Estimates from a network trained on simulations for possibly hypothetical materials (not first-principles results):

ML-r2SCAN+rVV10 with HSE06 band edges run on rhombohedral RbDyS2(10-14)/cubic strontium oxide (100) interface (remark: 4f levels left out) finished: valence offset (film less substrate) = 0.97 eV
ML-r2SCAN+rVV10 run on D8m pentavanadium trisilicide (110) grown on NaCl-type holmium arsenide (100) (remark: this method failed a lab check) finished: work of separation = 2.29 J/m²
ML-r²SCAN run on Ba3CaSn3 in R-3m finished: shear modulus = 17.4 GPa
ML-r²SCAN run on BaMnFe3Si2 in P4mm finished: plasma frequency = 2.14 eV
ML-r²SCAN run on ScHfSe3 in C2/m finished: shear modulus = 41.4 GPa
ML-r²SCAN run on crystalline ScVN2/amorphous hafnium oxide, with 4.5 O/nm² at the interface (remark: a learned potential made the glass; this method failed a lab check) finished: effective work function = 4.78 eV
ML-r²SCAN run on Pd4Ni2GaTi in P-6m2 finished: plasma frequency = 3.58 eV
ML-DD-r2SCANH with spin-orbit coupling run on W3SnO8 in I41/amd finished: predicted band gap = 2.30 eV
ML-r²SCAN run on Pt in Fm-3m, dilute V solute finished: heat of solution from its element = -2.62 eV
ML-HSE run on AgHg2AlSe4 in I-42m finished: predicted band gap = 0.96 eV
ML-r2SCAN with HSE06 band edges run on Np2AsS2O11 in Pma2, S_i center, under the most favorable growth conditions for the defect (remark: further charges may be stable) finished: formation energy with Fermi level in mid gap = 3.23 eV
ML-r2SCAN+rVV10 with HSE06 band edges run on cubic titanium nickel tin (110)/monoclinic gadolinium niobate (110) interface (remark: 4f levels left out) finished: valence offset (film less substrate) = 3.62 eV
ML-r²SCAN run on a-Ni84Ge8B8 (remark: a learned potential made the glass) finished: formation energy = -0.01 eV/atom
ML-r2SCAN+rVV10 with HSE06 band edges run on Mg3Sc6Hf2Te16 in R3m, Ca_Te center, under the most favorable growth conditions for the defect (remark: further charges may be stable) finished: formation energy with Fermi level in mid gap = 2.07 eV
ML-r²SCAN run on TlLaTe3 in P63cm (remark: without LO-TO splitting) finished: highest zone-center phonon frequency = 151 cm-1
ML-r²SCAN run on AgScP2O7 in C2 finished: mean electron effective mass = 0.66 m_e
ML-r²SCAN run on TaNb2Ga2Bi3 in P63/mmc finished: bulk modulus = 88 GPa
ML-r²SCAN run on Zn3Al (0001) in R-3m finished: work function = 4.24 eV
ML-r²SCAN run on crystalline TiTaN2/amorphous hafnium oxide (remark: a learned potential made the glass; this method failed a lab check) finished: effective work function = 3.66 eV
ML-r2SCAN+U run on Be15Fe2O18 in P-31m finished: predicted band gap = 2.23 eV
ML-r²SCAN run on NaCuC2 in P42/mmc finished: formation energy = 0.26 eV/atom
ML-r2SCAN+rVV10 with HSE06 band edges run on CaFe2O4-type strontium yttrium oxide (001)/hexagonal aluminum nitride (11-20) interface finished: valence offset (film less substrate) = -0.83 eV
an ML model of the study of a defect (r2SCAN+rVV10, against HSE06's band edges) run on Cs9Ag2B5Se9S4 in P1, zinc incorporated on the boron sublattice (remark: further charges may be stable) finished: defect's formation energy in mid-gap, under the growth that favours it = 0.66 eV
ML-r2SCAN+rVV10 run on Bi in R-3m, dilute Cu solute finished: heat of solution from its element = 1.65 eV